| compound | symmetry | system | theory | remark | result |
|---|---|---|---|---|---|
| Sc3N3Si8 | F-43m | - | ML-DFT-r2SCAN | - | bulk elastic modulus 124 GPa |
| Cs4SnSb2F14 | Cc | - | ML-DFT-r2SCAN | - | static k value 8.0 |
| monoclinic Ga2O3(100) deposited on cubic C(110) | - | - | ML-r2SCAN+rVV10 | this method failed a lab check | ideal work of separation 1.24 J m-2 |
| a-(HfO2)0.73(MgO)0.2(ZrO2)0.07 | - | - | ML-r2SCAN+rVV10 | a learned potential made the glass | mass density 8.37 g/cm³ |
| La3V electrode on amorphous HfSiO4 | - | - | ML-DFT-r2SCAN | a learned potential made the glass | unrelaxed work of separation 2.80 J m-2 |
| Zn5Ag2Sb4 | I-42m | - | ML-DFT-r2SCAN | - | estimated bandgap energy 0.00 eV |
| ZnGa8Al2 | C2/m | - | ML-DFT-r2SCAN | - | formation enthalpy 0.11 eV/atom |
| LiZn2(BO3)F2 | R32 | - | ML-DFT-r2SCAN | - | rigidity modulus 22.8 GPa |
| HgIn4P4S | R3m | Eu dopant on a Hg site, under the most favorable growth conditions for the defect | ML-r2SCAN+rVV10 with HSE06 band edges | further charges may be stable | defect formation energy E^f for a mid-gap Fermi level 1.39 eV |
| CaAg2SnSe3S | P1 | - | ML-DFT-HSE06 | - | estimated bandgap energy 1.01 eV |
| Pt3Sn(111) on LaInO3(100) (orthorhombic perovskite structure) | - | - | ML-r2SCAN+rVV10 with HSE06 band edges | - | n-type Schottky barrier 2.03 eV |
| Ag2CdSiSe4 | Pmn21 | - | ML-GW (G0W0@HSE06) | - | estimated bandgap energy 1.89 eV |
| P4/mmm MnPt(110) on P63/mmc LaSeF(0001) | - | - | ML-r2SCAN+rVV10 with HSE06 band edges | this method failed a lab check | n-type Schottky barrier 0.34 eV |
| magnesium molybdate (MgMoO4) | P2/c | Er dopant on a Mg site | ML-DFT-HSE06 | further charges may be stable; 4f levels left out | transition level ε(0/+) measured from the VBM 3.30 eV |
| RbP4N7 | I4/mmm | - | ML-DFT-r2SCAN | - | static k value 8.5 |
| cuprous aluminate (CuAlO2) | P63/mmc | Sm dopant on a Cu site | ML-r2SCAN with HSE06 band edges | further charges may be stable; 4f levels left out | transition level ε(0/+) measured from the VBM 2.94 eV |